- monoclinic Ga<sub>2</sub>P<sub>4</sub>O<sub>13</sub> (space group #12), (010) slab: ML-DFT-r2SCAN surface formation energy 0.8 J m⁻²
- amorphous V<sub>0.6</sub>Al<sub>0.4</sub>O<sub>2.1</sub>/InGaAs<sub>2</sub> heterojunction: ML-r2SCAN with hybrid band edges (remark: a learned potential made the glass; this method failed a lab check) ΔE<sub>c</sub> (V<sub>0.6</sub>Al<sub>0.4</sub>O<sub>2.1</sub> minus InGaAs<sub>2</sub>) 1.8 eV
- Fm-3m CaF2(110) on P-3m1 Nd2O3(0001): ML-r2SCAN+rVV10 (remark: this method failed a lab check) work of separation 1.0 J m⁻²
- Co3O2(AsO4)2 (space group P21/c): ML-DFT-HSE06 ion-clamped dielectric constant 5.9